Surrogate-model predictions (not simulated directly).

Calculations on Ga5P3Se3 (Pmm2, orthorhombic) with ML-r2SCAN yield a Froehlich coupling parameter of the electron polaron of 0.329. Calculations on AcSiSe (Pca21, orthorhombic) with ML-r2SCAN yield a Froehlich coupling parameter of the electron polaron of 0.88. With ML-r2SCAN, we obtain for Ba7MnPd2O12 (R32, rhombohedral) a Froehlich coupling parameter of the electron polaron of 5.8. Calculations on SrAg2GeO4 (I222, orthorhombic) with ML-r2SCAN yield a Froehlich coupling parameter of the electron polaron of 1.84. Calculations on BaSbN2Cl (Cmcm, orthorhombic) with ML-r2SCAN yield a Froehlich coupling parameter of the electron polaron of 2.35. Calculations on YBiCu2O2S2 (P4mm, tetragonal) with ML-r2SCAN yield a Froehlich coupling parameter of the electron polaron of 1.03. Calculations on KNaFe2P4O14 (P21/c, monoclinic) with ML-r²SCAN+U yield a Froehlich coupling parameter of the electron polaron of 13.6. Calculations on Mo3Se4S2 (P3m1) with ML-r²SCAN+rVV10 and r²SCAN yield a Froehlich coupling parameter of the electron polaron of 0.0225. With ML-r2SCAN, we obtain for K10Sn4Si4O17 (P-43m, cubic) a Froehlich coupling parameter of the electron polaron of 4.6. Calculations on PrSeF (P4/nmm, tetragonal) with ML-r2SCAN yield a Froehlich coupling parameter of the electron polaron of 1.32. Calculations on CsRb2SiF7 (R3c, rhombohedral) with ML-r2SCAN yield a Froehlich coupling parameter of the electron polaron of 5.3. Calculations on Sr3CaGe3O11 (Aea2) with ML-r2SCAN yield a Froehlich coupling parameter of the electron polaron of 3.05. Calculations on Ba7Zr(BO3)6 (R-3, rhombohedral) with ML-r2SCAN yield a Froehlich coupling parameter of the electron polaron of 6.9. With ML-r2SCAN, we obtain for Ba5ZrTi4O15 (Cmm2, orthorhombic) a Froehlich coupling parameter of the electron polaron of 2.88. Calculations on Lu21TaW4O46 (R-3) with ML-r2SCAN yield a Froehlich coupling parameter of the electron polaron of 6.8. Calculations on BaSrScAl3O8 (P21, monoclinic) with ML-r2SCAN yield a Froehlich coupling parameter of the electron polaron of 2.83.